ML-r2SCAN+rVV10 with HSE06 band edges predicts that P-4m2 AlGaAs2(001) [zincblende (100)] on Pm-3m BaSnO3(110), fit 2 has a valence-band offset (AlGaAs₂ minus BaSnO₃) of 2.90 eV.

ML-r2SCAN and PBEsol+U gives AlCr2InGa4Se6S6 (space group C2/c) an optical permittivity ε_opt of 8.6.